Compound	Space group	Functional	Interband ε2 (1 eV)
Ba2ZnH3	Pmm2	ML-r²SCAN	8
Mg3Ti3V4S8N3	P4/mmm, tetragonal	ML-r²SCAN	7
Ag2V	Cmcm	ML-r²SCAN	40
Ti6FeB4Ir10Rh	Cmc2_1, orthorhombic	ML-r²SCAN	27
Sc2AgSi2	P4/mbm, tetragonal	ML-r²SCAN	23
La2Pd5Sb2	P4/mmm	ML-r²SCAN	30
Pd7AgSi2	I4/mmm, tetragonal	ML-r²SCAN	37
Nd2Zr3N3	P4/mmm, tetragonal	ML-r²SCAN	24
InNiGeSc	F-43m, cubic	ML-r²SCAN	28
Sr2La4Bi3N2	I4/mmm, tetragonal	ML-r2SCAN+rVV10	2.3
BaAu4Al	Cmcm	ML-r²SCAN	45
Ti3Al3Co3Ni3Pt	P6_3/mmc, hexagonal	ML-r²SCAN	32
AgIr4Au	I4/mmm, tetragonal	ML-r²SCAN	77
Ti5Pd5Ag2	C2/m	ML-r²SCAN	41
ScPtAu	P4/nmm, tetragonal	ML-r²SCAN	21
InMo2N3	P21	ML-r²SCAN	15
Ca2IrZn2	C2/m, monoclinic	ML-r²SCAN	28
Sc4Nb2GePbC18	R3m	ML-r²SCAN	14
MgHf2Li2	P4/mbm, tetragonal	ML-r²SCAN	38
La3Pd2Ir7	R-3m, rhombohedral	ML-r²SCAN	52
Nb2Os5B2Sb	P4/mbm	ML-r²SCAN	15
Fe5GaSi4	P4/mmm, tetragonal	ML-r²SCAN	10
Nb2RuGa3	P6_3/mmc, hexagonal	ML-r²SCAN	40
CuAl4Si	R-3m, rhombohedral	ML-r²SCAN	33
La7Mg42CoNiPd7	P-1	ML-r²SCAN	46
Cu5HfGa2	I4/mmm, tetragonal	ML-r²SCAN	35
NiPt5Ga2	Pbam, orthorhombic	ML-r²SCAN	33
Ca6Fe2Pd2Pt21	I-42m, tetragonal	ML-r²SCAN	49
HoTi2VGaSi	Cmcm, orthorhombic	ML-r²SCAN	28
LaPd4Sb	F-43m, cubic	ML-r²SCAN	30
YCd3	P63/mmc	ML-r²SCAN	42
NiCo2	I4/mcm	ML-r²SCAN	37